# Properties predicted by machine learning for materials that may not exist (not calculations)

ordered MgTe0.5Se0.5 (P3m1) | ML-r2SCAN and r2SCAN+rVV10 | static permittivity 7.1
CrCu4Sn (F-43m), (210) surface | ML-r2SCAN | surface energy 1.50 J/m2
BiNaH2 (C2/c) | ML-GW (G0W0@r2SCAN) | estimated band gap 1.39 eV
MoPt5 (Cmmm), (010) surface | ML-r2SCAN | work function 5.34 eV